Learned estimates of DFT results:

Q: What does ML-r2SCAN with HSE06's shift give for melt-quenched amorphous 70TiO$_{2}$–30ZrO$_{2}$ (mol%) (remark: a learned potential made the glass; this method failed a lab check)?
A: The refractive index at 633 nm is 2.362.

Q: What does ML-r2SCAN with HSE06's shift give for amorphous Sn39Hf33Zr28 oxide (remark: a learned potential made the glass; this method failed a lab check)?
A: The refractive index at 633 nm is 2.086.

Task: estimate the ML-r2SCAN with HSE06's shift result for amorphous La93N7 oxynitride with 21% N (remark: a learned potential made the glass; this method failed a lab check).
Answer: refractive index at 633 nm 2.273

Q: What does ML-r2SCAN with HSE06's shift give for amorphous Sr66Si21La13 oxide (remark: a learned potential made the glass; this method failed a lab check)?
A: The refractive index at 633 nm is 1.805.

Q: What does ML-r2SCAN with HSE06's shift give for amorphous Se52Zr48 oxide (remark: a learned potential made the glass; this method failed a lab check)?
A: The refractive index at 633 nm is 1.974.

Task: estimate the ML-r2SCAN with HSE06's shift result for amorphous Ge71Co29 oxide (remark: a learned potential made the glass; this method failed a lab check).
Answer: refractive index at 633 nm 1.758

Task: estimate the ML-r2SCAN with HSE06's shift result for melt-quenched amorphous Si$_{0.62}$Al$_{0.22}$Ba$_{0.16}$O$_{1.014}$N$_{0.477}$ (remark: a learned potential made the glass; this method failed a lab check).
Answer: refractive index at 633 nm 1.726

Q: What does ML-r2SCAN with HSE06's shift give for melt-quenched amorphous 62.1TiO$_{2}$–27.6Ta$_{2}$O$_{5}$–10.3Nb$_{2}$O$_{5}$ (mol%) (remark: a learned potential made the glass; this method failed a lab check)?
A: The refractive index at 633 nm is 2.246.

Task: estimate the ML-r2SCAN with HSE06's shift result for melt-quenched amorphous 44.9Al$_{2}$O$_{3}$–55.1GeO$_{2}$ (mol%) (remark: a learned potential made the glass; this method failed a lab check).
Answer: refractive index at 633 nm 1.726

Task: estimate the ML-r2SCAN with HSE06's shift result for melt-quenched amorphous 75.4Al$_{2}$O$_{3}$–19.3SiO$_{2}$–5.3CaO (mol%) (remark: a learned potential made the glass; this method failed a lab check).
Answer: refractive index at 633 nm 1.656

Task: estimate the ML-r2SCAN with HSE06's shift result for melt-quenched amorphous 64.9SiO$_{2}$–17.6B$_{2}$O$_{3}$–17.6Ta$_{2}$O$_{5}$ (mol%) (remark: a learned potential made the glass; this method failed a lab check).
Answer: refractive index at 633 nm 1.636

Task: estimate the ML-r2SCAN with HSE06's shift result for amorphous Si38C54H8 at 2.321 g/cm³ (remark: a learned potential made the glass; this method failed a lab check).
Answer: refractive index at 633 nm 2.567

Q: What does ML-r2SCAN with HSE06's shift give for amorphous Si85N11B4 at 2.387 g/cm³ (remark: a learned potential made the glass; this method failed a lab check)?
A: The refractive index at 633 nm is 4.04.

Task: estimate the ML-r2SCAN with HSE06's shift result for melt-quenched amorphous 69SiO$_{2}$–31TiO$_{2}$ (mol%) (remark: a learned potential made the glass; this method failed a lab check).
Answer: refractive index at 633 nm 1.667

Q: What does ML-r2SCAN with HSE06's shift give for amorphous Ta60Zr35Ti5 oxide (remark: a learned potential made the glass; this method failed a lab check)?
A: The refractive index at 633 nm is 2.149.

Q: What does ML-r2SCAN with HSE06's shift give for melt-quenched amorphous 53.3In$_{2}$O$_{3}$–33.3GeO$_{2}$–13.3Ta$_{2}$O$_{5}$ (mol%) (remark: a learned potential made the glass; this method failed a lab check)?
A: The refractive index at 633 nm is 2.033.

Task: estimate the ML-r2SCAN with HSE06's shift result for melt-quenched amorphous Al$_{0.62}$Si$_{0.24}$Sc$_{0.14}$O$_{0.679}$N$_{0.627}$ (remark: a learned potential made the glass; this method failed a lab check).
Answer: refractive index at 633 nm 1.935

Task: estimate the ML-r2SCAN with HSE06's shift result for amorphous Hf53Fe29Cu18 oxide (remark: a learned potential made the glass; this method failed a lab check).
Answer: refractive index at 633 nm 2.114

Task: estimate the ML-r2SCAN with HSE06's shift result for melt-quenched amorphous 37.7Al$_{2}$O$_{3}$–55.1MgO–7.2Ga$_{2}$O$_{3}$ (mol%) (remark: a learned potential made the glass; this method failed a lab check).
Answer: refractive index at 633 nm 1.684

Task: estimate the ML-r2SCAN with HSE06's shift result for amorphous Y94Ti6 oxynitride with 82% N (remark: a learned potential made the glass; this method failed a lab check).
Answer: refractive index at 633 nm 2.472

Q: What does ML-r2SCAN with HSE06's shift give for melt-quenched amorphous 87.6SiO$_{2}$–10.1Sc$_{2}$O$_{3}$–2.2B$_{2}$O$_{3}$ (mol%) (remark: a learned potential made the glass; this method failed a lab check)?
A: The refractive index at 633 nm is 1.552.

Task: estimate the ML-r2SCAN with HSE06's shift result for amorphous Ta67Y33 oxide (remark: a learned potential made the glass; this method failed a lab check).
Answer: refractive index at 633 nm 2.070

Q: What does ML-r2SCAN with HSE06's shift give for melt-quenched amorphous Si$_{0.85}$Ca$_{0.15}$O$_{1.439}$N$_{0.274}$ (remark: a learned potential made the glass; this method failed a lab check)?
A: The refractive index at 633 nm is 1.603.

Task: estimate the ML-r2SCAN with HSE06's shift result for amorphous Si85Co15 oxynitride with 62% N (remark: a learned potential made the glass; this method failed a lab check).
Answer: refractive index at 633 nm 1.910